Estimated by a model fitted to DFT

Formula, Functional, Work of separation [J/m^2]
Sb(0001) [R-3m]/LaZn(110) [Pm-3m], ML-predicted r2SCAN+rVV10, 1.3